# Properties predicted by machine learning for real and hypothetical materials (not calculations)

| Crystal | Symmetry | System | Functional | Remark | Result |
|---|---|---|---|---|---|
| Mg2ZnS3 | Cc | Fe dopant on a Mg site | ML-HSE06 hybrid DFT | further charges may be stable | (1+/0) defect level above the top of the valence band 1.12 eV |
| NiAl(110) on top of MgO(110) | - | - | ML-r2SCAN+rVV10 with HSE06 band edges | - | Φ_Bn 2.76 eV |
| VIn4NiHg2Pd9 | Fmm2 | - | ML-r2SCAN meta-GGA | - | bulk resistivity at room temperature 27.6 uOhm cm |
| I-42d CuBS2(101) on P63mc ZnO(10-10) | - | - | ML-r2SCAN+rVV10 with HSE06 band edges | - | valence band lineup (film measured from the substrate) 1.43 eV |
| Ti5Ga2(11-20) surface | R-3m | - | ML-r2SCAN meta-GGA | - | surface energy σ 1.90 J/m^2 |
| FeSiO3 | Pbcn | (001) surface, from the bulk band edges | ML-HSE06 hybrid DFT | - | IP 5.91 eV |
| MgSb2(RuF4)2F6 | R3 | - | ML-r2SCAN+rVV10 | - | compression modulus 28.1 GPa |
| SrLa9Ag2Sn12Ir12 | R3m | - | ML-r2SCAN meta-GGA | - | compression modulus 103 GPa |
| amorphous Si85Ti15 oxynitride with 21% N | - | - | ML-HSE06 hybrid DFT | a learned potential made the glass | estimated band gap including tail states 3.30 eV |
| CsRbNaBi | P-3m1 | - | ML-r2SCAN+rVV10 | - | hole effective mass m_p* 2.73 m_e |
| GaO(NO3) | P1 | (110) slab | ML-r2SCAN meta-GGA | - | surface energy σ 0.21 J/m^2 |
| amorphous Zr0.82Si0.16P0.02 | - | - | ML-r2SCAN meta-GGA | a learned potential made the glass | mass density 6.20 g/cm3 |
| KAgNiBr4 | I-4 | - | ML-r2SCAN+U+rVV10 | - | conduction-band effective mass 13.7 m_e |
| amorphous Zr0.53Se0.42S0.05 | - | - | ML-r2SCAN+rVV10 | a learned potential made the glass | elastic modulus 86 GPa |
| Ag3(AsO3)2(As3) | Cmc21 | (100) surface, from the bulk band edges | ML-HSE06 hybrid DFT | - | IP 5.96 eV |
| monolayer HfS2 on Re(10-10) | - | - | ML-r2SCAN+rVV10 | - | unrelaxed separation energy per unit area 2.18 J/m^2 |
| MgCl2(0001) on SrTiO3(100) | - | - | ML-r2SCAN+rVV10 | this method failed a lab check | interface separation energy 0.30 J/m^2 |
| junction between Al0.0625Ga0.9375As0.3125P0.6875 and AlP0.625As0.375 (substrate: Al0.375Ga0.625P(001)) | - | - | ML-HSE06 + spin-orbit coupling | this method failed a lab check | conduction band lineup (second layer measured from the first layer) -0.55 eV |
| Hf2ZrTi6Zn2B14 | I4mm | - | ML-r2SCAN meta-GGA | - | direction-averaged coefficient of linear thermal expansion (CLTE) at 300 K 6.4 ×10⁻⁶ K⁻¹ |
| LaY2As3 | Immm | - | ML-HSE06 hybrid DFT | - | estimated E_gap 0.00 eV |
| CaZn2Sb2 | P-3m1 | - | ML-HSE06 hybrid DFT | - | high-frequency relative permittivity 12.5 |
| arsenene monolayer in contact with Ru(10-11) | - | - | ML-r2SCAN+rVV10 with HSE06 band edges | this method failed a lab check | Φ_Bn 0.92 eV |
| Nb3AlC2 | P63/mmc | - | ML-r2SCAN meta-GGA | - | estimated E_gap 0.00 eV |
| LiHgSn2P2 | P-3m1 | - | ML-r2SCAN+rVV10 | - | estimated E_gap 0.00 eV |